ML estimates for real and hypothetical materials (not simulated directly):

1. La0.5Y0.5Al0.25Ga0.75O3/SrZr0.75Hf0.25O3 heterojunction, (001) orientation, at the in-plane lattice constant of KNbO3: an ML model of a dielectric-dependent hybrid + spin-orbit coupling (remark: this method failed a lab check) hole barrier from La0.5Y0.5Al0.25Ga0.75O3 into SrZr0.75Hf0.25O3 0.4 eV
2. Ca0.5Pb0.5Zr0.25Ti0.75O3/BaSn0.25Ti0.75O3 on SrTiO3(001): an ML model of a dielectric-dependent hybrid + spin-orbit coupling (remark: this method failed a lab check) hole barrier from Ca0.5Pb0.5Zr0.25Ti0.75O3 into BaSn0.25Ti0.75O3 1.4 eV
3. La0.5Y0.5Al0.5In0.5O3/barium titanate heterojunction, (001) orientation, at the in-plane lattice constant of NdScO3: an ML model of a dielectric-dependent hybrid + spin-orbit coupling (remark: this method failed a lab check) hole barrier from La0.5Y0.5Al0.5In0.5O3 into BaTiO3 -0.5 eV
4. lead titanate/KTa0.25Nb0.75O3 heterojunction, (001) orientation, at the in-plane lattice constant of KNbO3: an ML model of a dielectric-dependent hybrid + spin-orbit coupling (remark: this method failed a lab check) hole barrier from PbTiO3 into KTa0.25Nb0.75O3 1.0 eV
5. lead metagermanate/potassium niobate heterojunction, (001) orientation, at the in-plane lattice constant of Ba0.5Pb0.5TiO3: an ML model of a dielectric-dependent hybrid + spin-orbit coupling (remark: this method failed a lab check) hole barrier from PbGeO3 into KNbO3 0.8 eV
6. lanthanum gallate/strontium zirconate heterojunction, (001) orientation, at the in-plane lattice constant of BaGeO3: an ML model of a dielectric-dependent hybrid + spin-orbit coupling (remark: this method failed a lab check) hole barrier from LaGaO3 into SrZrO3 0.5 eV
7. β-AlGaO3/β-AlIn0.25Ga0.75O3 on β-Al1.25Ga0.75O3(−201): an ML model of a dielectric-dependent hybrid + spin-orbit coupling (remark: this method failed a lab check) hole barrier from β-AlGaO3 into β-AlIn0.25Ga0.75O3 -0.2 eV
8. β-Al1.5In0.5O3/β-Al0.75In0.5Ga0.75O3 heterojunction, (010) orientation, at the in-plane lattice constant of β-Al0.5Ga1.5O3: an ML model of a dielectric-dependent hybrid + spin-orbit coupling (remark: this method failed a lab check) hole barrier from β-Al1.5In0.5O3 into β-Al0.75In0.5Ga0.75O3 -0.3 eV
9. Ba0.5Sr0.5Hf0.25Ge0.75O3/SrZrO3 on Ba0.5Pb0.5HfO3(001): an ML model of a dielectric-dependent hybrid + spin-orbit coupling (remark: this method failed a lab check) hole barrier from Ba0.5Sr0.5Hf0.25Ge0.75O3 into SrZrO3 0.6 eV
10. La0.5Y0.5Sc0.25In0.75O3/Sr0.5Pb0.5HfO3 heterojunction, (001) orientation, at the in-plane lattice constant of Ca0.5Pb0.5HfO3: an ML model of a dielectric-dependent hybrid + spin-orbit coupling (remark: this method failed a lab check) hole barrier from La0.5Y0.5Sc0.25In0.75O3 into Sr0.5Pb0.5HfO3 -0.6 eV
11. potassium tantalate/sodium antimonate heterojunction, (001) orientation, at the in-plane lattice constant of SrTiO3: an ML model of a dielectric-dependent hybrid + spin-orbit coupling (remark: this method failed a lab check) hole barrier from KTaO3 into NaSbO3 0.5 eV
12. SrSn0.25Ti0.75O3/strontium hafnate heterojunction, (001) orientation, at the in-plane lattice constant of BaZr0.5Sn0.5O3: an ML model of a dielectric-dependent hybrid + spin-orbit coupling (remark: this method failed a lab check) hole barrier from SrSn0.25Ti0.75O3 into SrHfO3 0.7 eV